compound & space group & system & functional & remark & result \\
\hline
Sr3GeO5 & P4/ncc & Mo on Ge's site, in the growth that favours it most & ML-r2SCAN with HSE06 band edges & further charges may be stable & defect formation energy E^f for a mid-gap Fermi level 0.32 eV \\
GaSb$_{3}$(PO$_{4}$)$_{6}$ & R3, no. 146 & substitutional Cr impurity at the Ga site (Cr$_{\mathrm{Ga}}$), in the growth that favours it most & ML-r2SCAN with HSE06 band edges & further charges may be stable & defect formation energy E^f for a mid-gap Fermi level -0.17 eV \\
Sr$_{4}$Mg$_{2}$Sc$_{2}$Te$_{6}$Se$_{3}$ & P2$_{1}$/m, no. 11 & native Sc interstitial (Sc$_{\mathrm{i}}$), in the growth that favours it most & ML-r2SCAN with HSE06 band edges & further charges may be stable & defect formation energy E^f for a mid-gap Fermi level 0.91 eV \\
CuZn$_{2}$GaTe$_{4}$ & I$\bar{4}$2m, no. 121 & interstitial H atom (H$_{\mathrm{i}}$) & an ML model of the study of a defect (r2SCAN, against HSE06's band edges) & further charges may be stable & defect formation energy at mid-gap under the most favorable growth conditions 2.01 eV \\
Li$_{2}$S & Pnma, no. 62 & substitutional P impurity at the S site (P$_{\mathrm{S}}$), in the growth that favours it most & ML-r2SCAN+rVV10 with HSE06 band edges & further charges may be stable & defect formation energy E^f for a mid-gap Fermi level 0.54 eV \\
SrTe$_{3}$O$_{8}$ & P4$_{2}$/m, no. 84 & substitutional F impurity at the O site (F$_{\mathrm{O}}$), in the growth that favours it most & ML-r2SCAN with HSE06 band edges & further charges may be stable & defect formation energy E^f for a mid-gap Fermi level 0.47 eV \\
CuBSeS & Cc, no. 9 & substitutional Be impurity at the B site (Be$_{\mathrm{B}}$), in the growth that favours it most & ML-r2SCAN with HSE06 band edges & further charges may be stable & defect formation energy E^f for a mid-gap Fermi level -0.47 eV \\
CdCu$_{2}$SiGeSe$_{4}$S & P1, no. 1 & substitutional N impurity at the S site (N$_{\mathrm{S}}$), in the growth that favours it most & ML-r2SCAN with HSE06 band edges & further charges may be stable & defect formation energy E^f for a mid-gap Fermi level 2.31 eV \\
Cd$_{2}$SeS & P3m1, no. 156 & substitutional F impurity at the Se site (F$_{\mathrm{Se}}$), in the growth that favours it most & ML-r2SCAN+rVV10 with HSE06 band edges & further charges may be stable & defect formation energy E^f for a mid-gap Fermi level 0.57 eV \\
Zn$_{3}$In$_{2}$Se$_{6}$ & R3, no. 146 & missing Zn atom (v$_{\mathrm{Zn}}$), in the growth that favours it most & ML-r2SCAN+rVV10 with HSE06 band edges & further charges may be stable & defect formation energy E^f for a mid-gap Fermi level 1.20 eV \\
Na$_{2}$TiV$_{2}$S$_{6}$ & C2/m, no. 12 & substitutional Co impurity at the vanadium site (Co$_{\mathrm{V}}$), in the growth that favours it most & ML-r2SCAN with HSE06 band edges & further charges may be stable & defect formation energy E^f for a mid-gap Fermi level 0.72 eV \\
Zr3TiSe2O7 & R-3m & Ti vacancy, in the growth that favours it most & ML-r2SCAN with HSE06 band edges & further charges may be stable & defect formation energy E^f for a mid-gap Fermi level 2.07 eV \\
Ca$_{3}$PbS$_{4}$ & C2/m, no. 12 & substitutional F impurity at the S site (F$_{\mathrm{S}}$) & an ML model of the study of a defect (r2SCAN, against HSE06's band edges, with one trapped carrier's self-interaction removed) & further charges may be stable & defect formation energy at mid-gap under the most favorable growth conditions 0.94 eV \\
Sr2Ge3O8 & C2/m & I on O's site, in the growth that favours it most & ML-r2SCAN with HSE06 band edges & further charges may be stable & defect formation energy E^f for a mid-gap Fermi level 2.41 eV \\
InGeSe3 & P-31m & interstitial H & an ML model of the study of a defect (r2SCAN+rVV10, against HSE06's band edges) & further charges may be stable & defect formation energy at mid-gap under the most favorable growth conditions 1.09 eV \\
langasite-type Ca$_{3}$Al$_{3}$TaSi$_{2}$O$_{14}$ & - & interstitial Cd atom (Cd$_{\mathrm{i}}$) & an ML model of the study of a defect (r2SCAN, against HSE06's band edges) & further charges may be stable & defect formation energy at mid-gap under the most favorable growth conditions 2.44 eV \\